ML estimates for materials that may not exist

[ML-r²SCAN with HSE06 band edges] Hf4CuSi4 on 4H-SiC(000-1) (remark: this method failed a lab check): electron barrier = 1.17 eV
[ML-r²SCAN with HSE06 band edges] NbIr3 on Ge(110) (remark: this method failed a lab check): electron barrier = 0.52 eV
[ML-r²SCAN with HSE06 band edges] Rh3Te2 on Si(001), with segregated Se (remark: this method failed a lab check): electron barrier = 0.48 eV
[ML-r²SCAN with HSE06 band edges] Nb₂AlC/silicon(110) Schottky contact (remark: this method failed a lab check): electron barrier = 0.28 eV
[ML-r²SCAN with HSE06 band edges] HfRh₃/silicon(100) Schottky contact, with segregated B (remark: this method failed a lab check): electron barrier = 0.60 eV
[ML-r²SCAN with HSE06 band edges] LaIr₂/AlGaN₂(0001̄) Schottky contact (remark: this method failed a lab check): electron barrier = 2.43 eV
[ML-r²SCAN with HSE06 band edges] vanadium disilicide/gallium nitride (0001̄) Schottky contact (remark: this method failed a lab check): electron barrier = 0.10 eV
[ML-r²SCAN with HSE06 band edges] nickel diarsenide/InAlAs₂(001) Schottky contact (remark: this method failed a lab check): electron barrier = 0.75 eV
[ML-r²SCAN with HSE06 band edges] Ag₃Sn/indium arsenide (100) Schottky contact (remark: this method failed a lab check): electron barrier = -0.36 eV
[ML-r²SCAN with HSE06 band edges] dihafnium silicide/cadmium selenide (0001) Schottky contact (remark: this method failed a lab check): electron barrier = -0.56 eV
[ML-r²SCAN with HSE06 band edges] V₃Ir/SiGe(110) Schottky contact (remark: this method failed a lab check): electron barrier = 0.70 eV
[ML-r²SCAN with HSE06 band edges] pentavanadium trisilicide/gallium arsenide (100) Schottky contact (remark: this method failed a lab check): electron barrier = 0.63 eV
[ML-r²SCAN with HSE06 band edges] niobium monoboride/InAlP₂(001) Schottky contact (remark: this method failed a lab check): electron barrier = 1.11 eV
[ML-r²SCAN with HSE06 band edges] Hf₅Ge₃/3C-SiC(100) Schottky contact (remark: this method failed a lab check): electron barrier = 0.45 eV
[ML-r²SCAN with HSE06 band edges] Pb on ZnO(10-10) (remark: this method failed a lab check): electron barrier = -0.01 eV
[ML-r²SCAN with HSE06 band edges] Y3Au2 on Ge(110) (remark: this method failed a lab check): electron barrier = 0.54 eV
[ML-r²SCAN with HSE06 band edges] ZrNi2Si2 on Si(111), with segregated P (remark: this method failed a lab check): electron barrier = 0.39 eV
[ML-r²SCAN with HSE06 band edges] Ti3Rh5 on Si(110) (remark: this method failed a lab check): electron barrier = 0.60 eV
[ML-r²SCAN with HSE06 band edges] CuZn/aluminum nitride (0001̄) Schottky contact (remark: this method failed a lab check): electron barrier = 3.40 eV
[ML-r²SCAN with HSE06 band edges] trinickel boride/silicon(100) Schottky contact (remark: this method failed a lab check): electron barrier = 0.55 eV
[ML-r²SCAN with HSE06 band edges] ScIr/InAlAs₂(110) Schottky contact (remark: this method failed a lab check): electron barrier = 0.39 eV
[ML-r²SCAN with HSE06 band edges] strontium monogermanide/AlGaN₂(0001) Schottky contact (remark: this method failed a lab check): electron barrier = 0.75 eV
[ML-r²SCAN with HSE06 band edges] La5Si3 on GaN(0001) (remark: this method failed a lab check): electron barrier = 0.42 eV
[ML-r²SCAN with HSE06 band edges] MoRh3 on c-BN(110) (remark: this method failed a lab check): electron barrier = 3.09 eV
[ML-r²SCAN with HSE06 band edges] ZrMo₂/AlGaSb₂(001) Schottky contact (remark: this method failed a lab check): electron barrier = 0.43 eV
[ML-r²SCAN with HSE06 band edges] TaRu/3C-SiC(110) Schottky contact (remark: this method failed a lab check): electron barrier = 0.61 eV
[ML-r²SCAN with HSE06 band edges] VPt₂/germanium(100) Schottky contact (remark: this method failed a lab check): electron barrier = 0.66 eV
[ML-r²SCAN with HSE06 band edges] HfMo₂/β-Ga₂O₃(100) Schottky contact (remark: this method failed a lab check): electron barrier = 0.24 eV
[ML-r²SCAN with HSE06 band edges] V₃Ir/zinc selenide (001) Schottky contact (remark: this method failed a lab check): electron barrier = 1.36 eV
[ML-r²SCAN with HSE06 band edges] Zr₂Rh/aluminum nitride (101̄0) Schottky contact (remark: this method failed a lab check): electron barrier = 2.62 eV
[ML-r²SCAN with HSE06 band edges] MgEr on GaN(0001) (remark: this method failed a lab check; 4f levels left out): electron barrier = 0.70 eV
[ML-r²SCAN with HSE06 band edges] Zr₃Ir/InAlAs₂(001) Schottky contact (remark: this method failed a lab check): electron barrier = 0.42 eV